Within ML-r2SCAN, Eu2(CO2)Cl2 (space group C2/m) is found to have a widest phonon gap of 594 cm-1.
Within ML-r2SCAN, LaBi3S6 (space group P21/m) (at 300 K) is found to have a four phonon percent of heat carrying phonons scattering of 8.